hexagonal MoTe2(0001) covered by cubic NaCl(100) by ML-r2SCAN+rVV10 with HSE06 band edges -> valence band offset ΔEv (positive if lower in MoTe2) -2.52 eV
Ti3Ag3Ge2Ru7 [Pca21] by ML-r2SCAN, quasi-harmonic to first order -> r2SCAN-calculated average linear thermal expansivity at T = 300 K 9.3 10⁻⁶/K
junction between In0.75Al0.25As and GaAs, coherently strained to (001)-oriented In0.125Al0.875Sb by ML-HSE06+SOC (remark: this method failed a lab check) -> conduction band offset ΔEc (positive if lower in In0.75Al0.25As) -0.17 eV
AgHf on amorphous HfSiO4 by ML-r2SCAN meta-GGA (remark: a learned potential made the glass) -> unrelaxed work of separation 1.21 J m⁻²
63.5SiO2-14.1K2O-18.8ZrO2-3.5B2O3 glass (mol%) by ML-r2SCAN+rVV10 (remark: a learned potential made the glass) -> Young's modulus (Y) 47.3 GPa
Y16Si21Ag3As6Se16 [I4/mmm] by ML-r2SCAN meta-GGA -> bare plasma frequency ωpl 2.98 eV
AgBa2InTe4 [I-42m], Ba monovacancy, in the growth that favours it most by ML-r2SCAN+rVV10 with HSE06 band edges (remark: further charges may be stable) -> defect formation energy E^f for a mid-gap Fermi level 0.64 eV
AgAsLiRbS4(110) [I-4] by ML-r2SCAN+rVV10 -> VBM depth below vacuum 5.02 eV
TaTiN [Cmc21], (310) surface by ML-r2SCAN meta-GGA -> surface energy 2.64 J m⁻²
Al2P5(101) [I4/m], from the bulk band edges by ML-HSE06 hybrid DFT -> VBM depth below vacuum 5.61 eV
MgSe4Zn3 [P-43m], O substitutional on Se, in the growth that favours it most by ML-r2SCAN with HSE06 band edges (remark: further charges may be stable) -> defect formation energy E^f for a mid-gap Fermi level 1.72 eV
cubic BaTe(100) covered by tetragonal SnO2(110) by ML-r2SCAN+rVV10 with HSE06 band edges -> valence band offset ΔEv (positive if lower in BaTe) -2.59 eV
AuBiMg2 [Cmcm], neutral Au monovacancy, Au-rich by ML-r2SCAN meta-GGA -> E_form 1.27 eV
B2O6ScTm [R-3], neutral Tm monovacancy, Tm-rich by ML-r2SCAN meta-GGA -> E_form 15.93 eV
fcc Au(111) on top of hexagonal Ba4Ta2O9(0001) by ML-r2SCAN+rVV10 with HSE06 band edges (remark: this method failed a lab check) -> Schottky barrier height for electrons 4.82 eV
P63/mmc NbSe2(0001) on P-3m1 Zr5Te6(10-10) by ML-r2SCAN+rVV10 (remark: this method failed a lab check) -> ideal work of separation 1.06 J m⁻²
MoNi3 contact to GaAs(001) by ML-r2SCAN meta-GGA -> interfacial energy 0.97 J m⁻²
AlGaSb2 [R3m], Sb-on-Ga antisite defect by ML-DD-RSH-CAM (remark: further charges may be stable) -> E(+/0) - E_VBM 0.94 eV
Al7Ga8InP16 [C2/m], P monovacancy, in the growth that favours it most by ML-r2SCAN with HSE06 band edges (remark: further charges may be stable) -> defect formation energy E^f for a mid-gap Fermi level 2.60 eV
Ge27S42Se31 glass by ML-HSE06 hybrid DFT (remark: a learned potential made the glass) -> estimated band gap Eg excluding band-tail states 2.77 eV
AsBe2O6Tm [C2/c] by ML-r2SCAN meta-GGA -> me* 0.65 m0
Ag3AuPd2Rh2(010) [I222] by ML-DFT-LDA -> surface energy 1.63 J m⁻²
AgAl2Ga2O9V [P2] by ML-r2SCAN meta-GGA -> me* 5.4 m0
Zn dissolved in Mo at 750 K by ML-r2SCAN meta-GGA -> Gibbs free energy of grain boundary segregation -0.54 eV